Task: estimate the ML-r2SCAN, quasi-harmonic to first order result for hexagonal GaGe2 (P6/mmm).
Answer: average linear CTE at 300 K (r2SCAN) 18 ppm/°C

Q: What does ML-r2SCAN give for tetragonal RhRuSrGe2 (I-4m2)?
A: The direction-averaged coefficient of linear thermal expansion (CLTE) at 300 K is 10 ppm/°C.

Task: estimate the ML-r2SCAN result for Mn2ZnInGeSe4S (Cm).
Answer: direction-averaged coefficient of linear thermal expansion (CLTE) at 300 K 7 ppm/°C

Task: estimate the ML-r2SCAN result for cubic Pt15Pd5Nb3Ta9 (I-43m).
Answer: direction-averaged coefficient of linear thermal expansion (CLTE) at 300 K 7 ppm/°C

Q: What does ML-r2SCAN+rVV10 give for PtSe2 (P-3m1)?
A: The direction-averaged coefficient of linear thermal expansion (CLTE) at 300 K is 10 ppm/°C.

Q: What does ML-r2SCAN give for orthorhombic TaTi2Sb (Ama2)?
A: The direction-averaged coefficient of linear thermal expansion (CLTE) at 300 K is 9 ppm/°C.

Task: estimate the ML-r2SCAN, quasi-harmonic to first order result for rhombohedral VScC2 (R-3m).
Answer: average linear CTE at 300 K (r2SCAN) 8 ppm/°C

Q: What does ML-r2SCAN, quasi-harmonic to first order give for tetragonal Ni2EuGeSi (I4mm)?
A: The average linear CTE at 300 K (r2SCAN) is 12 ppm/°C.

Q: What does ML-r2SCAN give for orthorhombic GdBO3 (Cmcm)?
A: The direction-averaged coefficient of linear thermal expansion (CLTE) at 300 K is 7 ppm/°C.

Task: estimate the ML-r2SCAN+rVV10 result for orthorhombic AlMg2LiS4 (Pmn2_1).
Answer: direction-averaged coefficient of linear thermal expansion (CLTE) at 300 K 7 ppm/°C

Task: estimate the ML-r2SCAN result for Ag5CuV2O8 (P1).
Answer: direction-averaged coefficient of linear thermal expansion (CLTE) at 300 K 11 ppm/°C

Task: estimate the ML-r2SCAN, quasi-harmonic to first order result for triclinic V2NaO5 (P-1).
Answer: average linear CTE at 300 K (r2SCAN) 13 ppm/°C

Task: estimate the ML-r2SCAN, quasi-harmonic to first order result for orthorhombic AlZn11Y (Imm2).
Answer: average linear CTE at 300 K (r2SCAN) 19 ppm/°C

Q: What does ML-r2SCAN, quasi-harmonic to first order give for Ba15Sr6Zn2Pt4 (P21/m)?
A: The average linear CTE at 300 K (r2SCAN) is 17 ppm/°C.

Q: What does ML-r2SCAN+rVV10, quasi-harmonic to first order give for tetragonal CoCu2GeTe4 (I-42m)?
A: The average linear CTE at 300 K (r2SCAN) is 9 ppm/°C.

Task: estimate the ML-r2SCAN result for cubic Al3Co20B6 (Fm-3m).
Answer: direction-averaged coefficient of linear thermal expansion (CLTE) at 300 K 12 ppm/°C